Crystal; Space group; Theory; Remark; Result
Cs2Ca2SbCl11; No. 43; ML-r2SCAN+rVV10; -; mh* 9.4 m0
Bi(0001) on CaTiO3(100) (orthorhombic perovskite structure); -; ML-r2SCAN+rVV10; this method failed a lab check; separation work 0.35 J m⁻²